# A fitted model's guesses for materials that may not exist

ML-r2SCAN+rVV10 predicts that Ba$_{5}$ErCuBi$_{2}$Se$_{4}$ (Cmcm, No. 63) (absolute temperature 300 K) has a phonon thermal conductivity of the isotopically pure crystal of 1.60 W/(m·K). ML-HSE06 hybrid DFT predicts that interstitial F in SrMnO2(SeO3)F (Pbca) (remark: further charges may be stable) has a (0/-) charge transition level above the VBM of 1.44 eV. an ML model of a dielectric-dependent hybrid+SOC predicts that a KTa$_{0.5}$Sb$_{0.5}$O$_{3}$/PbHf$_{0.5}$Ti$_{0.5}$O$_{3}$ heterostructure, strained to NdGaO$_{3}$ (001) (remark: this method failed a lab check) has an E$_{c}$(PbHf$_{0.5}$Ti$_{0.5}$O$_{3}$) - E$_{c}$(KTa$_{0.5}$Sb$_{0.5}$O$_{3}$) of -0.79 eV. ML-r2SCAN meta-GGA predicts that HfTi$_{2}$Pd$_{2}$ (I4/mmm, No. 139) has a room-temperature resistivity of 25.1 μΩ cm.